Within ML-r2SCAN + SOC, Ag<sub>8</sub>SiS<sub>6</sub> (space group No. 31) is found to have a hole-band spin splitting of 9.94 meV. Within ML-r2SCAN + SOC, Sr2Si3O8 (space group P21/c) is found to have a hole-band spin splitting of 0.00 meV. Within ML-r2SCAN + SOC, PtIn<sub>2</sub>GeS<sub>5</sub> (space group No. 63) is found to have a hole-band spin splitting of 0.00 meV. Within ML-r2SCAN + SOC, TlLiPbI6 (space group P312) is found to have a hole-band spin splitting of 42.41 meV. BaCaZnSe<sub>3</sub> (space group No. 63) was studied in ML-r2SCAN + SOC, where its hole-band spin splitting equals 0.00 meV. Within ML-r2SCAN + SOC, LiZnAsS4 (space group R3) is found to have a hole-band spin splitting of 0.97 meV. Within ML-r2SCAN + SOC, Li2SrGeSe2Ca2 (space group C2) is found to have a hole-band spin splitting of 0.55 meV. Within ML-r2SCAN + SOC, Rb3Li3Ca6H10Br8 (space group Cmc21) is found to have a hole-band spin splitting of 0.10 meV.